Crystal  Space group  Method  Estimated E_g [eV]
trigonal YScGa2Al2  P-3m1, #164  ML-r2SCAN  0.0